Estimates from a network trained on simulations for materials that may not exist (not simulated directly).

We ran ML-r2SCAN on La3BiO7 (Cmcm) and found that its average LTC at 300 K excluding isotope scattering, from r2SCAN Boltzmann transport calculations is 2.86 W/(m·K).
We ran ML-r2SCAN on CsAl₃SnSb₂ (cesium aluminum tin antimonide) (Ama2, #40) and found that its average LTC at 300 K excluding isotope scattering, from r2SCAN Boltzmann transport calculations is 1.37 W/(m·K).
When Ba2TeO (P63/mmc) (at 300 K) is calculated with ML-r2SCAN+rVV10, the κL (isotopically pure) is 2.24 W/(m·K).
When LuCoTe (lutetium cobalt telluride) (F-43m, #216) (temperature: 300) is calculated with ML-r2SCAN+rVV10, the average LTC at 300 K excluding isotope scattering, from r2SCAN Boltzmann transport calculations is 12.3 W/(m·K).
We ran ML-r2SCAN on SrLaYO₄ (strontium lanthanum yttrium oxide) (Pnma, #62) (temp. 300 K) and found that its κL (isotopically pure) is 3.8 W/(m·K).
We ran ML-r2SCAN on RbTlZrS₃ (rubidium thallium zirconium sulfide) (P2₁/m, #11) (temperature: 300) and found that its average LTC at 300 K excluding isotope scattering, from r2SCAN Boltzmann transport calculations is 0.87 W/(m·K).
When LaYAg2O4 (P21) (at 300 K) is calculated with ML-r2SCAN, the κL (isotopically pure) is 3.3 W/(m·K).
We ran ML-r2SCAN on GaWN3 (Cmcm) (at 300 K) and found that its κL (isotopically pure) is 22.6 W/(m·K).
We ran ML-r2SCAN+rVV10 on La₃AgGeS₇ (P6₃, #173) (temp. 300 K) and found that its κL (isotopically pure) is 2.37 W/(m·K).
We ran ML-r2SCAN on Nd₄Si₇HgP₂O₂₆ (I-4m2, #119) and found that its average LTC at 300 K excluding isotope scattering, from r2SCAN Boltzmann transport calculations is 2.61 W/(m·K).
When KTl₇U₂O₁₀ (potassium thallium uranium oxide) (Pm, #6) is calculated with ML-r2SCAN, the average LTC at 300 K excluding isotope scattering, from r2SCAN Boltzmann transport calculations is 0.85 W/(m·K).
We ran ML-r2SCAN+rVV10 on Cs₃YTe₃ (cesium yttrium telluride) (C2/m, #12) and found that its average LTC at 300 K excluding isotope scattering, from r2SCAN Boltzmann transport calculations is 0.320 W/(m·K).
When BeV₂Si₂₁O₄₈ (R3m, #160) is calculated with ML-r2SCAN+rVV10, the average LTC at 300 K excluding isotope scattering, from r2SCAN Boltzmann transport calculations is 3.02 W/(m·K).
We ran ML-r2SCAN on SiGe2O6 (P42/mnm) (temperature: 300) and found that its average LTC at 300 K excluding isotope scattering, from r2SCAN Boltzmann transport calculations is 39 W/(m·K).
We ran ML-r2SCAN on In₃WN₅ (indium tungsten nitride) (P2₁, #4) and found that its average LTC at 300 K excluding isotope scattering, from r2SCAN Boltzmann transport calculations is 14.1 W/(m·K).
We ran ML-r2SCAN on Sr₂HgTe₃ (strontium mercury telluride) (Cc, #9) and found that its average LTC at 300 K excluding isotope scattering, from r2SCAN Boltzmann transport calculations is 0.38 W/(m·K).
When RaSrAl₄O₈ (radium strontium aluminum oxide) (Imm2, #44) (temp. 300 K) is calculated with ML-r2SCAN, the κL (isotopically pure) is 3.9 W/(m·K).
We ran ML-r2SCAN+rVV10 on BaMgCd₂Hg₂Te₄Se₅ (I-4m2, #119) (temp. 300 K) and found that its κL (isotopically pure) is 0.43 W/(m·K).
When BaV(SO₄)₂ (R-3, #148) (temp. 300 K) is calculated with ML-r2SCAN+U, the κL (isotopically pure) is 3.10 W/(m·K).
We ran ML-r2SCAN on RbAlF₄ (rubidium aluminum fluoride) (Pmmn, #59) and found that its average LTC at 300 K excluding isotope scattering, from r2SCAN Boltzmann transport calculations is 2.84 W/(m·K).
We ran ML-r2SCAN on NiPt₃O₈ (nickel platinum oxide) (R-3m, #166) (temp. 300 K) and found that its κL (isotopically pure) is 94 W/(m·K).
We ran ML-r2SCAN on Ca₃SnSi₂O₉ (P2₁/c, #14) (temp. 300 K) and found that its κL (isotopically pure) is 2.54 W/(m·K).
We ran ML-r2SCAN on La₃InS₆ (lanthanum indium sulfide) (R3, #146) (temp. 300 K) and found that its κL (isotopically pure) is 1.78 W/(m·K).
When Cs₄ThPOsPt₃ (Pnma, #62) (temp. 300 K) is calculated with ML-r2SCAN+rVV10, the κL (isotopically pure) is 0.56 W/(m·K).